A fitted model's guesses for possibly hypothetical materials (not calculations):

MgLa on GaP(110) / ML-r²SCAN / interface energy per unit area -1.8 J/m^2